Task: estimate the ML-DFT (r2SCAN) result for Ag1 As1 Mo1 S1 (P63mc).
Answer: predicted least direct gap slope with log volume -1.00 eV

Q: What does ML-DFT (r2SCAN) give for BaTa2Al4O12 (I4/m)?
A: The predicted least direct gap slope with log volume is -2.79 eV.

Q: What does ML-DFT (r2SCAN) give for Mo1 O3 S6 Ta2 Zn1 (Cc)?
A: The predicted least direct gap slope with log volume is 1.07 eV.

Task: estimate the ML-DFT (r2SCAN) result for Bi2 O10 Si3 Sr1 (P-6m2).
Answer: predicted least direct gap slope with log volume -1.53 eV

Task: estimate the ML-DFT (r2SCAN) result for CuZn2SO6 (P-1).
Answer: predicted least direct gap slope with log volume 0.18 eV

Q: What does ML-DFT (r2SCAN) give for K1 O2 Y1 (P-62m)?
A: The predicted least direct gap slope with log volume is -1.82 eV.

Task: estimate the ML-DFT (r2SCAN) result for Ag4 K2 Se9 Y4 (C2/m).
Answer: predicted least direct gap slope with log volume 1.73 eV

Task: estimate the ML-DFT (r2SCAN) result for TlSnAsO4 (C2/c).
Answer: predicted least direct gap slope with log volume 0.53 eV

Q: What does ML-DFT (r2SCAN) give for Cu3 Se2 Tl1 (C2/m)?
A: The predicted least direct gap slope with log volume is -0.73 eV.

Task: estimate the ML-r2SCAN+rVV10 result for B2Se2S (R-3m).
Answer: predicted least direct gap slope with log volume 1.02 eV

Q: What does ML-DFT (r2SCAN) give for ordered AgGa0.5Al0.5O2 (P-3m1)?
A: The predicted least direct gap slope with log volume is -3.96 eV.

Task: estimate the ML-DFT (r2SCAN) result for K1 O4 Ti1 Tm1 (P4/nmm) (remark: 4f levels left out).
Answer: predicted least direct gap slope with log volume -2.04 eV